Machine-learning estimates, not calculations

## YAlO3(001)/Y(0001) interface
ML-predicted r2SCAN+rVV10 results
remark: this method failed a lab check: a work of adhesion's change between two substrates
work of separation: 2.1 J/m²

## body-centered cubic W(110) deposited on α-V3S(110)
ML-predicted r2SCAN+rVV10 results
work of separation: 4.22 J/m²

## cubic PbSe(100) deposited on orthorhombic Ba3P4(110)
ML-predicted r2SCAN+rVV10 results
work of separation: 0.67 J/m²

## P6/mmm YCu5(10-10) on I-42d ZnGeP2(110)
ML-predicted r2SCAN+rVV10 results
remark: this method failed a lab check: work of separation
work of separation: 2.33 J/m²